cubic strontium bismuth tantalum oxide (Sr₂BiTaO₆) [Fm3̄m]
functional: ML-HSE06
electronic contribution to the polarizability: 19.6 Å³ per formula unit

orthorhombic magnesium chromium vanadium oxide (Mg₂CrVO₈) [Ibam]
functional: ML-HSE06
electronic contribution to the polarizability: 17.2 Å³ per formula unit